A fitted model's guesses for known or invented materials

Q: What does ML-r2SCAN meta-GGA give for AgGeScS₃ (Cm, No. 8)?
A: The elastic modulus (E) is 55 GPa.

Q: What does ML-r²SCAN+rVV10 shifted to the HSE06 gap give for C5H5CuN4 (Pca21)?
A: The ideal PCE at 0.5 μm absorber thickness (direct transitions only) is 3 %.

Q: What does ML-r2SCAN meta-GGA give for AgHgAlF₆ (P3̄1c, No. 163)?
A: The SOC-corrected cohesive energy is 3.8 eV per atom.

Task: estimate the ML-r²SCAN+rVV10 and r²SCAN result for Cs₃ICl₂ (Amm2, No. 38).
Answer: average longitudinal optical (LO) phonon energy 17 meV

Q: What does ML-r²SCAN+rVV10 give for Hg₃MoO₆ (P1̄, No. 2)?
A: The vibrational free energy F_vib at T = 50 K is 55 meV atom⁻¹.

Q: What does ML-r²SCAN shifted to the HSE06 gap give for GaAl₂BO₆ (Pnma, No. 62)?
A: The optical absorption edge at 1 μm⁻¹ (direct transitions only) is 6.8 eV.

Q: What does ML-r²SCAN+rVV10 give for Ti₂NbGe₂ (P4/mbm, No. 127)?
A: The electronic DOS g(EF) is 0.45 per eV per atom.

Q: What does ML-r²SCAN+U shifted to the HSE06 gap give for HfZnNi₂Pt₂F₁₈ (P2₁/m, No. 11)?
A: The RI at 589 nm (along c) is 1.7.

Q: What does ML-r²SCAN+rVV10 give for SnMgTe2 (R-3m)?
A: The lateral contraction ratio ν is 0.26.

Task: estimate the ML-r²SCAN with HSE06 band edges result for Nb3Ir on c-BN(001) (remark: this method failed a lab check).
Answer: hole barrier height 2.5 eV

Q: What does ML-r2SCAN meta-GGA give for Mg₂Hf₂Zr₃ (C2/m, No. 12)?
A: The Im ε_inter at ħω = 1.5 eV is 30.

Q: What does ML-r²SCAN+rVV10 give for LiAgH₂Se₂ (P1̄, No. 2)?
A: The vibrational zero-point energy is 86 meV atom⁻¹.

Q: What does ML-r²SCAN+rVV10 give for InSiTe₃ (P6₃/mcm, No. 193)?
A: The lateral contraction ratio ν is 0.27.

Q: What does ML-r2SCAN meta-GGA give for CeGaAl (P6̄2m, No. 189)?
A: The real part of the dielectric function at 633 nm is 2.

Task: estimate the ML-r2SCAN meta-GGA result for BaCuZn₂F₈ (I4̄, No. 82).
Answer: maximum k_t² 2.2 %

Q: What does ML-r²SCAN+rVV10 give for ScIn₃S₆ (R3̄, No. 148)?
A: The estimated dE_g/d ln V is -4.8 eV.

Q: What does ML-r2SCAN meta-GGA give for YIr₆Ge₃Si (P6̄m2, No. 187)?
A: The K is 241 GPa.

Q: What does ML-r²SCAN+rVV10 give for Ba4AgZn (P4/mmm)?
A: The resistivity × MFP, worst axis is 47 ×10⁻¹⁶ Ω m².

Q: What does ML-r²SCAN shifted to the HSE06 gap give for K4Na2VPO8 (P1)?
A: The Abbe value is 38.

Q: What does ML-r²SCAN+rVV10 give for AlSn₂BiSeS₄ (C2, No. 5)?
A: The E_CB2 − E_CB1 is 0.5 eV.

Task: estimate the ML-r2SCAN meta-GGA result for Ta₂SnCo₃ (R3̄m, No. 166).
Answer: spin polarization P of the electric current 33 %

Task: estimate the ML-r2SCAN meta-GGA result for BaBiCuOSe₂ (P2₁/m, No. 11).
Answer: effective hole mass for density of states calculations 4 m_e

Task: estimate the ML-r²SCAN+rVV10 result for Ba₃LaP₃ (P2₁3, No. 198) (at T = 300 K).
Answer: median heat-carrier lifetime 13 ps

Q: What does ML-r²SCAN+rVV10 give for the LiF(100)/monoclinic ZrO₂(111̄) interface?
A: The interface dipole barrier is -1.2 eV.